Surrogate-model predictions for real and hypothetical materials (not simulated directly).

monoclinic Ca<sub>2</sub>Pt<sub>6</sub>ZnGe [C2/m] was studied in ML-r²SCAN, where its small-sphere absorption in water over the 400–700 nm range equals 14.9 μm²/μm³.

tetragonal BaCu<sub>2</sub>Ta<sub>2</sub>O<sub>8</sub> [I-42d] was studied in ML-r2SCAN and HSE06, where its maximum g<sub>33</sub> over all directions equals 13 mV m/N.

Within ML-r²SCAN, tetragonal Mn<sub>3</sub>CoZn<sub>2</sub> [P4/mmm] is found to have an Im ε<sub>inter</sub> at ħω = 3 eV of 13.9.

Within ML-r²SCAN, monoclinic CaMn<sub>2</sub>In [Pc] is found to have a Pugh ratio (K/G) of 1.51.

orthorhombic CaPd<sub>2</sub>Ge [Fmm2] was studied in ML-r²SCAN, where its reflectivity (650 nm) equals 55.8 %.

Within ML-r2SCAN+rVV10, cubic Rb<sub>2</sub>Se (rubidium selenide) [Fm-3m] (at 300 K) is found to have an off-diagonal contribution to lattice thermal conductivity in percent of 3.2.

Within ML-r²SCAN, orthorhombic Ba<sub>2</sub>Ti<sub>2</sub>In<sub>5</sub>Ga<sub>8</sub>Ni<sub>4</sub> [Pmm2] is found to have a small-sphere absorption in water over the 700–1350 nm range of 3.73 μm²/μm³.

Within ML-r²SCAN, orthorhombic Zr<sub>4</sub>AgAl<sub>3</sub> [Pmmm] is found to have an RMS Fermi velocity of 3.80 ×10⁵ m/s.

Within ML-HSE06, PuHf2N4 [Pbam] is found to have an estimated smallest direct gap of 1.33 eV.

Within ML-r2SCAN+rVV10 and r2SCAN, cubic Ag<sub>3</sub>NbTe<sub>4</sub> [P-43m] is found to have a C<sub>12</sub> of 14 GPa.

Within ML-r²SCAN, YSrBa2B24 [P4/mmm] is found to have a net magnetic moment μ of 0.000 μ_B/atom.

Within ML-r2SCAN shifted to the HSE06 gap, trigonal BaHg<sub>2</sub>H<sub>6</sub> [P-31m] is found to have an Abbe number of 11.7.

Within ML-r2SCAN shifted to the HSE06 gap, rhombohedral Ba<sub>3</sub>TeO<sub>6</sub> (barium orthotellurate) [R-3] is found to have an ordinary index n<sub>o</sub> at 589 nm (E ⊥ c) of 1.88.

monoclinic La<sub>8</sub>AuGa<sub>2</sub> [C2/m] was studied in ML-r²SCAN, where its reflectivity (550 nm) equals 65.3 %.

tetragonal Zr<sub>22</sub>TaNb<sub>8</sub>Ge<sub>9</sub>B<sub>40</sub> [I-4] was studied in ML-r²SCAN, where its unscreened Drude plasma energy equals 3.20 eV.

tetragonal Sr<sub>2</sub>PdGaN [P4/mmm] was studied in ML-r²SCAN, where its Im ε<sub>inter</sub> at ħω = 1 eV equals 13.4.